Estimated by a model fitted to DFT

Formula; Functional; Remark; Result
Fm3̄m Ir(110) on P6₃/mmc PdTe(101̄0); ML-r2SCAN+rVV10; -; work of separation per unit area 2.8 J/m^2
Fm-3m Th(110) on Pnma NiSi(111); ML-r2SCAN+rVV10; -; work of separation per unit area 3.4 J/m^2
P63/mmc Nb2GaC(0001) on I222 Ag2BaSnS4(100); ML-r2SCAN+rVV10; this method failed a lab check: work of separation; work of separation per unit area 2.8 J/m^2
Pm3̄m Sr₃SnO(100) on C2/m TaSb₂(101̄); ML-r2SCAN+rVV10; -; work of separation per unit area 1.5 J/m^2
Cu(001)/wurtzite-type ZnO(112̄0); ML-r2SCAN+rVV10; this method failed a lab check: a work of adhesion's change between two substrates; interface separation energy 1.5 J/m^2
F4̄3m ZrCoBi(110) on I4/mmm Ba₂ZrO₄(001); ML-r2SCAN+rVV10; -; work of separation per unit area 1.3 J/m^2
I-42d CuBSe2(101) on I-42d CaGeN2(001); ML-r2SCAN+rVV10; -; work of separation per unit area 1.5 J/m^2
Ce(001) on NiGe(011) (MnP structure); ML-r2SCAN+rVV10; this method has passed no lab check, and failed one on pairs that react; interface separation energy 3.1 J/m^2